Machine-learning estimates, not calculations

At the ML-predicted DFT (r2SCAN) level, migration of the vanadium interstitial in tetragonal SnO (q = +2) shows a migration barrier of 0.9 eV.
According to estimated r2SCAN, Mo_Si bound to a nearest-neighbour Si vacancy, q = +3 in 4H-SiC has a migration barrier of 5.02 eV.
At the surrogate r2SCAN level, migration of interstitial Ti in ZnS [F-43m] (zinc-blende, charge +2) shows a migration barrier of 1.26 eV.
At the ML-estimated r2SCAN level, N-site Lu with an adjacent N vacancy in ZrN [Fm-3m] (rock-salt) shows a migration energy of 4.24 eV.
According to ML-predicted HSE06, interstitially diffusing P carrying total charge +3 in θ-Al2O3 has a migration barrier of 1.34 eV.
According to ML-estimated r2SCAN, Br_O with a neighbouring V_O with charge +3 in bixbyite Sc2O3 has a hopping barrier for long-range diffusion of 2.05 eV.
According to estimated r2SCAN, Pt migration by the interstitial mechanism in YF3 [Pnma] (orthorhombic, charge +1) has a rate-limiting migration barrier of 1.43 eV.
According to estimated r²SCAN, interstitial vanadium diffusion in zircon-type hafnium silicate (charge state +3) has a migration barrier of 0.74 eV.
According to estimated r2SCAN, interstitially diffusing B, q = +1 in MgO [Fm-3m] (rock-salt) has a rate-limiting migration barrier of 2.08 eV.
According to ML-estimated r2SCAN, the -1 state of As on the O site paired with a O vacancy in BeO [P63mc] (wurtzite) has a migration barrier of 4.96 eV.
According to surrogate r2SCAN, Pd interstitial with charge +2 in ZrO2 [P42/nmc] (tetragonal) has an activation energy for migration of 2.28 eV.
At the ML-predicted r2SCAN level, Br(i)^-1 in CdTe (zinc-blende) shows an activation energy for migration of 0.81 eV.
According to ML-estimated HSE06, Ge atom at an interstitial site in the +4 charge state in SiO2 [P3221] (α-quartz) has a migration enthalpy of 0.77 eV.
At the estimated HSE06 level, the interstitial Lu atom [+3] in anatase TiO2 shows a rate-limiting migration barrier of 1.62 eV.
According to surrogate HSE06, the N_As–V_As complex carrying total charge +1 in zinc-blende AlAs has a migration barrier of 2.72 eV.
According to ML-predicted r2SCAN, P atom at an interstitial site in the +3 charge state in Hf0.5Zr0.5O2 in hafnia's polar orthorhombic form, with Hf and Zr in alternate (001) planes has a migration enthalpy of 1.5 eV.